In place of calculations or measurements, all entries below give a machine-learned model's estimate of what the named method would yield. Some random noise has been added.

Within ML-predicted HSE, the complex binding energy for neutral defects (> 0 is attractive) for the Mo-W pair (Mo_i–W_i) in cubic diamond (C) comes to about 4.1 eV.
The predicted minimum segregation energy (interface minus semiconductor interior, at the most favourable site) for bismuth substituting for Ge at the junction of V3Pd (relaxed from COD 1523039) and Ge(110) (remark: an idealized interface), using ML-predicted r²SCAN, is -1.62 eV.
The short answer is that the ML-predicted r²SCAN interface segregation energy for Ni2In (relaxed from COD 7063465) on Ge(110) with an interstitial oxygen atom at the interface (remark: an idealized interface) is -2.1 eV.
Result for the Pt interstitial complexed with the Nb interstitial in sinoite (disilicon dinitride oxide), ML-predicted HSE level, complex binding energy for neutral pair from neutral constituents (energy released on pairing): about 2.4 eV.
The ML-predicted r²SCAN result for the interfacial work of separation of Rh(001) on rutile-type TiO2(110) with 5.9 atoms/nm² of silicon trapped beneath the film (remark: not checked against measurements) is about 1.4 J/m^2.
Applied to a F$_{\mathrm{O}}$-Sc$_{\mathrm{Sn}}$ pair in tetragonal tin monoxide, ML-predicted HSE gives the association energy (neutral defects, positive means attraction) as about 0.43 eV.
With exchange and correlation described by ML-predicted HSE, the binding energy of the complex (energy released on pairing) for neutral pair from neutral constituents for Ru_La-Sc_i in hexagonal lanthana (P-3m1) is 3.8 eV.
In this work, the relaxed separation work (lower of the values for leaving the impurity on the film or on the substrate) for S-terminated Ti2SC(0001) covered first with 3.8 atoms/nm² of carbon and then with Sb(0001) (remark: not checked against measurements) at the ML-predicted r²SCAN level is about 0.15 J/m^2.
The work of separation (relaxed, with the impurity staying on whichever surface gives the lower energy) for Au(001) on CoSi(110) with 1.1e15 fluorine atoms per square centimetre between them (remark: not checked against measurements), according to ML-predicted r²SCAN, is 0.00 J/m^2.
Estimated relaxed film-substrate work of separation for the Au(001)-on-VB(111) interface carrying boron at 11.4 atoms per nm² (remark: this method has passed no lab check, and failed one on pairs that react) (ML-predicted r²SCAN+rVV10): about 2.8 J/m^2.
The value we adopt for the ML-predicted HSE pairing energy for neutral pair from neutral constituents (energy cost of separating the pair) of Pt on Si's site next to W on Si's site in zinc-blende SiGe (F-43m, an ordered alloy) is 1.0 eV.
ML-predicted r²SCAN puts the relaxed work of separation (cost per unit area of detaching the film, with the impurity on the more favourable face) for an interface holding oxygen at a dose of 2.3e14 cm^-2 between Au(111) and VC(001) (remark: not checked against measurements) at 0.5 J/m^2.
In the case of the Te_Ge–Zr_i complex in diamond-cubic Ge, the Eb (neutral defects, positive means attraction) from ML-predicted HSE is 1.2 eV.
As for the Cd(0001)/B-terminated Ta2B(001) junction incorporating hydrogen at an areal density of 8.0 nm^-2 (remark: not checked against measurements), the film-substrate work of separation (including relaxation, with the impurity remaining on the surface where it is more stable) with ML-predicted r²SCAN comes out at 0.76 J/m^2.
For the pair binding energy (positive if bound) for neutral pair from neutral constituents of Cu on Si's site next to Na on Si's site in zinc-blende SiGe (F-43m, an ordered alloy), ML-predicted HSE yields 1.1 eV.
For a vacancy with one Zn on neighbouring lattice sites in elemental silicon (Si) after capturing the ruthenium interstitial, ML-predicted HSE gives the sequential binding energy (energy with which the preformed neutral cluster holds one further neutral interstitial) as 3.60 eV.
We consider the first-neighbour pair formed by the sodium-on-W substitution and an added gold atom on top of the layer in monolayer WS2, for which the ML-predicted HSE defect-pair binding energy (all species neutral, positive for attraction) is 1.8 eV.
